Machine-learning estimates, not calculations

Crystal	Functional	Work of separation [J/m2]
cubic Ca (100) on 413 MAX phase AlTi4N3 (0001)	surrogate r2SCAN+rVV10	2.15
P63/mmc Mo2GaC(10-12) on Pmmn RuB2(100)	surrogate r2SCAN+rVV10	3.1
hexagonal PdTe (10-11) on hexagonal AuSn (10-11)	surrogate r2SCAN+rVV10	1.53
bct In (001) on tetragonal FePt (100)	surrogate r2SCAN+rVV10	2.88